Output of a DFT surrogate for materials that may not exist (not first-principles results):

ML-r²SCAN+rVV10 run on K4CdBr6 (space group No. 167) finished: highest phonon frequency = 173 cm-1